Within ML-r²SCAN, tetragonal RuIr4Lu5 (space group P4/mmm) is found to have a ρ_0λ along the best axis of 18.3 ×10⁻¹⁶ Ω m².
Within ML-r²SCAN, rhombohedral AlCo3SiGe3Rh6 (space group R-3m) is found to have a ρ_0λ along the best axis of 15.6 ×10⁻¹⁶ Ω m².
Within ML-r²SCAN, rhombohedral Zn2Ti5C3 (space group R-3m) is found to have a ρ_0λ along the best axis of 11.9 ×10⁻¹⁶ Ω m².
Within ML-r²SCAN, tetragonal Rh5MoV4 (space group P4/mmm) is found to have a ρ_0λ along the best axis of 6.22 ×10⁻¹⁶ Ω m².
tetragonal MgHf (space group I4_1/amd) was studied in ML-r²SCAN, where its ρ_0λ along the best axis equals 16.1 ×10⁻¹⁶ Ω m².
Pd2SrSi6 (space group P6/mmm) was studied in ML-r²SCAN, where its ρ_0λ along the best axis equals 12.1 ×10⁻¹⁶ Ω m².
Within ML-r²SCAN, orthorhombic Ge3Co (space group Pmmn) is found to have a ρ_0λ along the best axis of 14.0 ×10⁻¹⁶ Ω m².
CaSi2Al2 (space group P4/nmm) was studied in ML-r²SCAN, where its ρ_0λ along the best axis equals 14.3 ×10⁻¹⁶ Ω m².
Ca2PtSi3 (space group Fmmm) was studied in ML-r²SCAN, where its ρ_0λ along the best axis equals 18.4 ×10⁻¹⁶ Ω m².
monoclinic Zr8Nb5 (space group C2/m) was studied in ML-r²SCAN+rVV10, where its ρ_0λ along the best axis equals 10.8 ×10⁻¹⁶ Ω m².
orthorhombic Mg4Pd5Y2 (space group Fmmm) was studied in ML-r²SCAN, where its ρ_0λ along the best axis equals 14.6 ×10⁻¹⁶ Ω m².
Within ML-r²SCAN, Sr2Cu3Si5 (space group Ibam) is found to have a ρ_0λ along the best axis of 18.6 ×10⁻¹⁶ Ω m².